Estimates, from a fitted model

Columns: ML-estimated band gap [eV]; ML-estimated Debye temperature [K]; ML-estimated thermal conductivity [W/(m K)]; ML-estimated highest phonon frequency [cm⁻¹]
Sr$_{3}$Bi$_{2}$GeSe$_{8}$: 0.93, 196, 0.437, 247
Tl$_{2}$OBr$_{6}$: 1.84, 106, 0.466, 556
Cs$_{9}$Bi$_{13}$O$_{24}$: 2.89, 155, 1.12, 603
BaFYS2: 3.04, 297, 1.97, 383
PtBr$_{4}$: 1.27, 126, 1.39, 250
GdZnSbO: 1.04, 241, 2.38, 399
Mo$_{0.93}$Pd$_{0.07}$S$_{2}$ [P6$_{3}$/mmc, #194]: 1.71, 306, 55, 472
Be$_{2}$SiO$_{3.99}$S$_{0.01}$: 8.38, 934, 18.6, 1137